Machine-learning estimates, not calculations

{"compound": "cubic SrCl2 (110) grown on orthorhombic Si2CN4 (100)", "method": "ML-r²SCAN+rVV10", "interface separation energy [J/m^2]": 0.81}
{"compound": "I41/amd Mo2N(001) on Fm-3m Co2MnSn(110)", "method": "ML-r²SCAN+rVV10", "interface separation energy [J/m^2]": 3.49}
{"compound": "orthorhombic Sr3Sn2O7 (100) grown on orthorhombic Rb2Se3 (010)", "method": "ML-r²SCAN+rVV10", "interface separation energy [J/m^2]": 0.46}
{"compound": "La-ended La2SiO5 (010) with a K (110) overlayer", "method": "ML-r²SCAN+rVV10", "remark": "this method failed a lab check: a work of adhesion's change between two substrates", "work of interfacial separation per unit area [J/m^2]": 0.42}
{"compound": "cubic In2O3 (110) grown on cubic HfO2 (110)", "method": "ML-r²SCAN+rVV10", "interface separation energy [J/m^2]": 2.98}
{"compound": "cubic Si (110) grown on rhombohedral NaHoS2 (10-14)", "method": "ML-r²SCAN+rVV10", "interface separation energy [J/m^2]": 0.89}
{"compound": "cubic MgRh2O4 (100) grown on cubic BaSnO3 (110)", "method": "ML-r²SCAN+rVV10", "interface separation energy [J/m^2]": 2.62}
{"compound": "Pmn21 WTe2(001) on P63/mmc LiO(0001)", "method": "ML-r²SCAN+rVV10", "remark": "this method failed a lab check: work of separation", "interface separation energy [J/m^2]": 0.44}
{"compound": "I4/mcm Ta2B(101) on P-421c Pd4S(110)", "method": "ML-r²SCAN+rVV10", "interface separation energy [J/m^2]": 5.2}
{"compound": "cubic Mo3Ge (100) grown on rhombohedral BaSnF6 (10-10)", "method": "ML-r²SCAN+rVV10", "remark": "this method failed a lab check: work of separation", "interface separation energy [J/m^2]": 0.71}
{"compound": "orthorhombic SrNbO3 (010) grown on cubic PtP2 (100)", "method": "ML-r²SCAN+rVV10", "remark": "this method failed a lab check: work of separation", "interface separation energy [J/m^2]": 2.25}
{"compound": "Fm-3m Co2MnSn(110) on P4/nmm LaOBr(001)", "method": "ML-r²SCAN+rVV10", "remark": "this method failed a lab check: work of separation", "interface separation energy [J/m^2]": 0.34}
{"compound": "hexagonal SrAgP (10-12) grown on tetragonal LaCuOSe (102)", "method": "ML-r²SCAN+rVV10", "interface separation energy [J/m^2]": 1.07}
{"compound": "cubic Mo3Ga (100) grown on cubic ZrC (100)", "method": "ML-r²SCAN+rVV10", "interface separation energy [J/m^2]": 3.79}
{"compound": "pyrite-type CuS2 (100) grown on cubic Ge (100)", "method": "ML-r²SCAN+rVV10", "remark": "this method failed a lab check: work of separation", "interface separation energy [J/m^2]": 1.08}
{"compound": "hexagonal Ti2InN (0001) grown on cubic ZrO2 (111)", "method": "ML-r²SCAN+rVV10", "remark": "this method failed a lab check: work of separation", "interface separation energy [J/m^2]": 2.46}